Machine-learning estimates for possibly hypothetical materials (not simulated directly):

| Crystal | Space group | Method | Elastic tensor component C12 [GPa] |
|---|---|---|---|
| Y3Mg3Mn4B10As3 | #63 | ML-r2SCAN | 51 |